These calculated values have been blurred a little, so none is exact

With approximate HSE06 hybrid DFT, we obtain for a nitrogen–aluminum divacancy in AlN (remark: v_Al can rearrange into a lower defect) a binding energy (positive if they attract) (v_Al(+1) + v_N(+2) → v_Al–v_N(+3)) of 1.88 eV.
With approximate HSE06 hybrid DFT, we obtain for substitutional silicon on the gallium site paired with substitutional sulfur on the oxygen site in β-Ga₂O₃ (remark: S_O–Si_Ga(+5) has rearranged away from the named sites; S_O–Si_Ga(+5) may not be converged; the host may rearrange around S_O–Si_Ga(+5); S_O(+4) may not be converged; the host may rearrange around S_O(+4)) a binding energy (positive if they attract) (S_O(+4) + Si_Ga(+1) → S_O–Si_Ga(+5)) of -1.37 eV.
Calculations on an aluminum-site vacancy paired with substitutional hafnium on the aluminum site in θ-Al₂O₃ with approximate HSE06 hybrid DFT yield a binding energy (positive if they attract) (between neutral defects) of 5.41 eV.
Calculations on substitutional boron on the carbon site paired with substitutional boron on the carbon site in 4H-SiC in P6₃mc with approximate HSE06 hybrid DFT yield a binding energy (positive if they attract) (B_C(-1) + B_C(-1) → B_C–B_C(-2)) of -0.16 eV.
With approximate HSE06 hybrid DFT, we obtain for Al on Si's site next to Te on Si's site in diamond cubic Si in Fd-3m a binding energy (positive if they attract) (Al_Si(-1) + Te_Si(+2) → Al_Si–Te_Si(+1)) of 1.23 eV.
Calculations on Li on Zn's site next to Na on Zn's site in wurtzite ZnO in P63mc with approximate HSE06 hybrid DFT (remark: a level of Li_Zn(0) may be missing; Li_Zn probably holds its hole too weakly here; a level of Na_Zn may be missing) yield a binding energy (positive if they attract) (Li_Zn(0) + Na_Zn(-1) → Li_Zn–Na_Zn(-1)) of 0.36 eV.
With approximate HSE06 hybrid DFT, we obtain for a substitutional sulfur impurity paired with a substitutional germanium impurity in diamond (C) a binding energy (positive if they attract) (between neutral defects) of 0.11 eV.
With approximate HSE06 hybrid DFT, we obtain for In on Ga's site next to Li on Ga's site in wurtzite GaN in P63mc a binding energy (positive if they attract) (Fermi level at mid-gap) of -0.11 eV.
Calculations on hydrogen at an interstitial site paired with a hafnium-site vacancy in HfZrO₄ in Pc (an ordered alloy) with approximate HSE06 hybrid DFT (remark: v_Hf–H_i(-5) may not be converged; v_Hf can rearrange into a lower defect) yield a binding energy (positive if they attract) (v_Hf(-4) + H_i(-1) → v_Hf–H_i(-5)) of 0.51 eV.
Calculations on a sulfur-site vacancy paired with substitutional rhenium on the molybdenum site in 2H-MoS₂ with approximate HSE06 hybrid DFT (remark: the donor level of Re_Mo is probably too deep) yield a binding energy (positive if they attract) (Re_Mo(+1) + v_S(0) → Re_Mo–v_S(+1)) of 0.06 eV.
Calculations on hydrogen at an interstitial site paired with substitutional fluorine on the oxygen site in ferroelectric orthorhombic HfO₂ with approximate HSE06 hybrid DFT yield a binding energy (positive if they attract) (F_O(+1) + H_i(-1) → F_O–H_i(0)) of 0.65 eV.
Calculations on an oxygen-site vacancy paired with substitutional aluminum on the silicon site in sinoite (Si₂N₂O) with approximate HSE06 hybrid DFT yield a binding energy (positive if they attract) (Al_Si(-1) + v_O(0) → Al_Si–v_O(-1)) of 0.53 eV.